# Predictions of a model fitted to DFT for real and hypothetical materials

Crystal, Space group, Theory, RI at 589 nm (polarization ⊥ c)
CoFeTeO6, P42nm, ML-r2SCAN+U shifted to the HSE06 gap, 2.3